Estimates, from a fitted model

Likewise, Rb4LaOsBr11 possesses an ML-estimated band gap of 2.0 eV. Likewise, RbH6C4O6Cl possesses an ML-estimated band gap of 4.5 eV. Likewise, TaAgTe2O7 possesses an ML-estimated band gap of 3.3 eV. Likewise, RbTaSe2O7 possesses an ML-estimated band gap of 4.6 eV.